# Output of a DFT surrogate for possibly hypothetical materials (not first-principles results)

When iron-cobalt-boron-phosphorus glass (50 at.% Fe, 9 at.% Co, 13 at.% B and 28 at.% P) is calculated with ML-DFT (r2SCAN) (remark: a learned potential made the glass), the volumetric mass density is 6.6 g/cm^3.